A fitted model's guesses for materials that may not exist (not first-principles results):

ScIr2Si2 [I4/mmm, tetragonal], (100) face | ML-RPBE | ΔE_O (RPBE): -1.58 eV
ScMg2Pd [Cmcm], (131) surface | ML-r2SCAN meta-GGA | H2O adsorption energy using the regularized-restored SCAN (r²SCAN) functional: -0.95 eV
SrMgPd4Sb2 [R-3m, rhombohedral], (10-11) face | ML-RPBE | ΔE_H (RPBE): -0.15 eV
Si3C13 [P2, monoclinic], (010) face | ML-RPBE | ΔE_H (RPBE): -0.64 eV
Mo2Ga2N [P63/mmc], (11-20) surface | ML-RPBE | ΔE_H (RPBE): -0.46 eV
LuScO3 [C2/m, monoclinic], (100) face | an ML model of the study of adsorption in HSE06 (starting from r2SCAN's structures) | HSE06-calculated fluorine adsorption energy ΔE_F: 1.77 eV
HfN [Fm-3m], (100) surface | ML-RPBE | ΔE_C (RPBE): 2.83 eV
CrNi2Ga2 [P4/nmm, tetragonal], (112) face | an ML model of the study of adsorption in HSE06+D4 (starting from r2SCAN's structures) | energy of adsorption of CO from the D4-corrected HSE06 hybrid functional: -2.03 eV